Hf2Nb4Fe9N8 [No. 1] was studied in ML-r2SCAN, where its formation energy from the elements equals -0.8 eV atom⁻¹.
Within ML-r2SCAN, TiRhCuGa [No. 216] is found to have a formation energy from the elements of -0.6 eV atom⁻¹.
Ba5Si4B2Ir6 [C2/m] was studied in ML-r2SCAN+rVV10, where its formation energy from the elements equals -0.7 eV atom⁻¹.
Within ML-r2SCAN, HfScPa2In2Co10 [P3m1] is found to have a formation energy from the elements of -0.2 eV atom⁻¹.